Estimates, from a fitted model

compound | ML-estimated θ_D [K]
Na₁.₆Al₀.₉₈Si₀.₄Ga₀.₀₁₄: 345